Estimated by a model fitted to DFT

1. Fd-3m ZrMo2 (111)/I4/mmm WSi2 (001) stack: ML-predicted r2SCAN+rVV10 work of separation 4.8 J/m^2
2. P-6m2 MoP(10-11) on I4/mmm TiH2(112): ML-predicted r2SCAN+rVV10 work of separation 3.1 J/m^2
3. R-3 MgPSe3 (0001)/I41/a SrWO4 (101) stack: ML-predicted r2SCAN+rVV10 work of separation 0.3 J/m^2
4. I4/mcm Mo2B(001) on F-43m GaAs(100): ML-predicted r2SCAN+rVV10 (remark: this method failed a lab check: work of separation) work of separation 3.6 J/m^2
5. Pnma ThS2(100) on I41/amd Mg2NF(001): ML-predicted r2SCAN+rVV10 work of separation 0.5 J/m^2
6. TiAl (101) on ZrC (001): ML-predicted r2SCAN+rVV10 (remark: this method has passed no lab check, and failed one on pairs that react) work of separation 2.5 J/m^2
7. P63/mmc Zn (0001)/I4/mcm Zr2Si (001) stack: ML-predicted r2SCAN+rVV10 work of separation 3 J/m^2
8. Ca(111) on YOF(0001) (rhombohedral oxyfluoride structure): ML-predicted r2SCAN+rVV10 (remark: this method failed a lab check: a work of adhesion's change between two substrates) work of separation 0.5 J/m^2
9. C2/c Cu6Sn5 (001)/Pnma NaMgF3 (001) stack: ML-predicted r2SCAN+rVV10 (remark: this method failed a lab check: work of separation) work of separation 0.5 J/m^2
10. Fd-3m Si (100)/P42/nmc Zn3P2 (001) stack: ML-predicted r2SCAN+rVV10 work of separation 1.3 J/m^2
11. Cmcm HfGe2 (021)/Cmcm AgCuS (010) stack: ML-predicted r2SCAN+rVV10 (remark: this method failed a lab check: work of separation) work of separation 1.4 J/m^2
12. I-43d Cu15Si4 (110)/Fm-3m LaTe (100) stack: ML-predicted r2SCAN+rVV10 work of separation 1.9 J/m^2
13. F-43m SiGe(110) on C2/c ZrMo2O8(001): ML-predicted r2SCAN+rVV10 work of separation 1 J/m^2
14. P63/mmc Ho (10-10)/Fm-3m TiN (100) stack: ML-predicted r2SCAN+rVV10 work of separation 2.4 J/m^2
15. Pnma Ni3B(001) on Cmc21 MoP2(010): ML-predicted r2SCAN+rVV10 work of separation 4.2 J/m^2
16. P42/mnm V8N (110)/P63mc InN (10-10) stack: ML-predicted r2SCAN+rVV10 (remark: this method failed a lab check: work of separation) work of separation 3.5 J/m^2